Estimated by a model fitted to DFT

{"formula": "orthorhombic NiB(010) on hexagonal Na3P(10-10)", "xc": "estimated r²SCAN+rVV10", "remark": "this method failed a lab check: work of separation", "interface separation energy [J m⁻²]": 0.89}
{"formula": "tetragonal Sn(100) on hexagonal ZrTe(11-20)", "xc": "estimated r²SCAN+rVV10", "interface separation energy [J m⁻²]": 1.25}
{"formula": "trigonal TiSe2(0001) on rhombohedral AgScO2(0001)", "xc": "estimated r²SCAN+rVV10", "remark": "this method failed a lab check: work of separation", "interface separation energy [J m⁻²]": 0.99}
{"formula": "cubic K(110) on tetragonal ZnSnAs2(110)", "xc": "estimated r²SCAN+rVV10", "remark": "this method failed a lab check: work of separation", "interface separation energy [J m⁻²]": 1.25}
{"formula": "Fm-3m Cu(111) on Pmmn Cu3Ge(001)", "xc": "estimated r²SCAN+rVV10", "interface separation energy [J m⁻²]": 2.98}
{"formula": "P-6m2 WC(10-11) on P-421m BaSe3(001)", "xc": "estimated r²SCAN+rVV10", "remark": "this method failed a lab check: work of separation", "interface separation energy [J m⁻²]": 2.51}
{"formula": "hexagonal Ti2AlN(0001) on orthorhombic Y3Ge4(001)", "xc": "estimated r²SCAN+rVV10", "interface separation energy [J m⁻²]": 3.43}
{"formula": "tetragonal MnGa(001) on tetragonal HgCdTe2(100) [zincblende (110)]", "xc": "estimated r²SCAN+rVV10", "remark": "this method failed a lab check: work of separation", "interface separation energy [J m⁻²]": 1.74}
{"formula": "cubic PaIr3(110) on orthorhombic InS(010)", "xc": "estimated r²SCAN+rVV10", "remark": "this method failed a lab check: work of separation", "interface separation energy [J m⁻²]": 2.92}
{"formula": "Fm-3m Al(100) on Pm-3m BaSnO3(110)", "xc": "estimated r²SCAN+rVV10", "remark": "this method failed a lab check: work of separation", "interface separation energy [J m⁻²]": 2.07}
{"formula": "cubic LaMg2(110) on cubic V(110)", "xc": "estimated r²SCAN+rVV10", "interface separation energy [J m⁻²]": 2.63}
{"formula": "I41md TaAs(103) on P21212 Pd7Se4(010)", "xc": "estimated r²SCAN+rVV10", "interface separation energy [J m⁻²]": 2.08}
{"formula": "R-3m PtCoO2(0001) on Fm-3m Pt(100)", "xc": "estimated r²SCAN+rVV10", "interface separation energy [J m⁻²]": 5.25}
{"formula": "cubic LuMg(100) on tetragonal ZnSnAs2(100)", "xc": "estimated r²SCAN+rVV10", "remark": "this method failed a lab check: work of separation", "interface separation energy [J m⁻²]": 2.9}
{"formula": "cubic PdCu3(111) on tetragonal Ca4As2O(001)", "xc": "estimated r²SCAN+rVV10", "remark": "this method failed a lab check: work of separation", "interface separation energy [J m⁻²]": 1.55}
{"formula": "Ir(111) on LaScO3(010) (orthorhombic perovskite structure)", "xc": "estimated r²SCAN+rVV10", "remark": "this method failed a lab check: a work of adhesion's change between two substrates", "work of interfacial separation per unit area [J m⁻²]": 1.5}
{"formula": "trigonal SnS2(0001) on cubic BP(110)", "xc": "estimated r²SCAN+rVV10", "interface separation energy [J m⁻²]": 0.26}
{"formula": "Pm-3m CsHgF3(100) on P-3m1 BaMg2Sb2(10-11)", "xc": "estimated r²SCAN+rVV10", "interface separation energy [J m⁻²]": 2.26}
{"formula": "Pm-3m MgPd(110) on C2/m Ga4GeO8(20-1)", "xc": "estimated r²SCAN+rVV10", "remark": "this method failed a lab check: work of separation", "interface separation energy [J m⁻²]": 0.95}
{"formula": "cubic LuPd(100) on tetragonal Ba3In2O6(001)", "xc": "estimated r²SCAN+rVV10", "remark": "this method failed a lab check: work of separation", "interface separation energy [J m⁻²]": 1.77}
{"formula": "orthorhombic PdSi(101) on tetragonal Mo2N(001)", "xc": "estimated r²SCAN+rVV10", "interface separation energy [J m⁻²]": 2.62}
{"formula": "Pnma TiSi(110) on P21/c MoO2(10-1)", "xc": "estimated r²SCAN+rVV10", "interface separation energy [J m⁻²]": 2.29}
{"formula": "Pm-3m YZn(111) on P42/mnm MoO2(101)", "xc": "estimated r²SCAN+rVV10", "interface separation energy [J m⁻²]": 2.98}
{"formula": "tetragonal WSi2(110) on cubic TbMg(111)", "xc": "estimated r²SCAN+rVV10", "interface separation energy [J m⁻²]": 2.84}
{"formula": "Fd-3m ZnCr2O4(100) on Pnma SrZrO3(010)", "xc": "estimated r²SCAN+rVV10", "interface separation energy [J m⁻²]": 2.29}
{"formula": "P-3m1 HfTe2(0001) on Pm-3m ScAl3(111)", "xc": "estimated r²SCAN+rVV10", "interface separation energy [J m⁻²]": 0.68}
{"formula": "C2/m TaTe2(20-1) on P-6m2 WC(10-11)", "xc": "estimated r²SCAN+rVV10", "interface separation energy [J m⁻²]": 1.35}
{"formula": "cubic TiIr3(111) on hexagonal Ti3Se4(10-10)", "xc": "estimated r²SCAN+rVV10", "interface separation energy [J m⁻²]": 2.34}
{"formula": "orthorhombic SrSi6N8(010) on orthorhombic Si2N2O(110)", "xc": "estimated r²SCAN+rVV10", "interface separation energy [J m⁻²]": 2.95}
{"formula": "cubic NdHg(110) on cubic LaRh2(110)", "xc": "estimated r²SCAN+rVV10", "interface separation energy [J m⁻²]": 2.87}
{"formula": "hexagonal Zr5Al3C(10-10) on orthorhombic Cr3C2(001)", "xc": "estimated r²SCAN+rVV10", "interface separation energy [J m⁻²]": 3.96}
{"formula": "trigonal Ti2O(0001) on orthorhombic ZrGe2(010)", "xc": "estimated r²SCAN+rVV10", "interface separation energy [J m⁻²]": 4.7}